Formula & Symmetry & System & Method & Remark & Result \\
\hline
Pm-3m KMgH3(100) on R-3m Cs2O(0001) & - & - & ML-r²SCAN+rVV10 with HSE06 band edges & - & E$_{v}$(film) - E$_{v}$(substrate) -2.43 eV \\
ZnTi$_{3}$Zr & Cmcm & point defect V$_{Zn}$[0], Zn-rich growth conditions & ML-r²SCAN & - & E$_{f}$ 2.41 eV \\
orthorhombic PtO$_{2}$(100)/cubic Cu$_{3}$NbSe$_{4}$(100) heterostructure & - & - & ML-r²SCAN+rVV10 with HSE06 band edges & - & E$_{v}$(film) - E$_{v}$(substrate) -0.39 eV \\
largely disordered BaMo/a-Al$_{2}$O$_{3}$ stack & - & - & ML-r²SCAN & a learned potential made the glass & unrelaxed W$_{sep}$ 2.65 J m⁻² \\
glassy ZrPbO$_{x}$ (Zr:Pb = 87:13) & - & - & ML-r²SCAN+rVV10 & a learned potential made the glass & density ρ 5.91 g cm⁻³ \\
Bi$_{6}$Mg$_{3}$B$_{4}$Te$_{2}$O$_{24}$ & P3 & - & ML-LDA & without LO-TO splitting & ω$_{max}$(Γ) 1300 cm-1 \\
Lu$_{2}$Zr$_{3}$Te$_{2}$Rh$_{5}$S$_{3}$ (130) surface & Pmc2$_{1}$ & - & an ML model of the study of adsorption in HSE06 (starting from r²SCAN's structures) & - & energy of adsorption of OH from the Heyd–Scuseria–Ernzerhof (HSE06) functional -1.57 eV \\
Ni$_{2}$Ga$_{3}$ contact to Si(111) & - & - & ML-r²SCAN with HSE06 band edges & this method failed a lab check & Schottky barrier to the conduction band 0.55 eV \\
InZn$_{5}$Pd$_{6}$ & Cmmm & - & ML-r²SCAN & - & B$_{0}$ 156 GPa \\
P6422 TaSi2(0001) on I-42m Cu2ZnGeSe4(101) & - & - & ML-r²SCAN+rVV10 & this method failed a lab check & interfacial work of separation 1.71 J m⁻² \\
glassy Ta$_{0.56}$Ba$_{0.24}$Ti$_{0.2}$O$_{x}$ & - & - & ML-r²SCAN+rVV10 & a learned potential made the glass & elastic modulus (E) 75 GPa \\
glassy silicon niobium magnesium oxynitride (Si$_{0.68}$Nb$_{0.27}$Mg$_{0.05}$O$_{1.131}$N$_{0.636}$) & - & - & ML-r²SCAN+rVV10 & a learned potential made the glass & elastic modulus (E) 118 GPa \\
amorphous B48Si41Ti11 oxide & - & - & ML-r²SCAN & a learned potential made the glass & static dielectric constant 4.30 \\
glassy In$_{0.44}$Hf$_{0.43}$Ga$_{0.13}$O$_{x}$ & - & - & ML-r²SCAN+rVV10 & a learned potential made the glass & elastic modulus (E) 123 GPa \\
VLiSr$_{2}$B$_{4}$ & F222 & - & ML-r²SCAN & - & shear modulus G 36.8 GPa \\
glassy Si–C–O–H (7 at.% Si, 49 at.% C, 4 at.% O and 40 at.% H, 1.690 g/cc) & - & - & ML-r²SCAN+rVV10 & a learned potential made the glass & formation energy per atom (E$_{form}$) -0.06 eV/atom \\
YbSiSn$_{2}$SbO$_{9}$ (110) surface & C2/c & from the bulk band edges & ML-r²SCAN & - & ionization energy 6.45 eV \\
Sc$_{2}$AsRuPt$_{3}$ & I4/mmm & migration of the platinum interstitial, path: the easiest & ML-r²SCAN on a learned potential's paths & - & activation barrier for hopping 0.88 eV \\
Sc2PdAs & Fm-3m & (110) surface & ML-r²SCAN & - & vacuum work function 3.58 eV \\
MgEr contact to Si(110), with Pd segregated at the interface & - & - & ML-r²SCAN with HSE06 band edges & this method failed a lab check; 4f levels left out & Schottky barrier to the conduction band 0.49 eV \\
glassy Pb–Te–S (25 at.% Pb, 8 at.% Te and 67 at.% S) & - & - & ML-r²SCAN with HSE06's shift & a learned potential made the glass; this method failed a lab check & estimated band gap energy by the Tauc method 1.32 eV \\
largely disordered CuHf/a-Al$_{2}$O$_{3}$ stack, interfacial oxygen 7 nm⁻² & - & - & ML-r²SCAN & a learned potential made the glass; this method failed a lab check & effective work function 3.72 eV \\
Ni$_{2}$Sb$_{3}$Te & Pm & - & ML-r²SCAN+D4 & - & B$_{0}$ 91 GPa \\
C9H19B10N & P-1 & (01-1) surface & ML-r²SCAN & - & surface energy σ 0.04 J m⁻² \\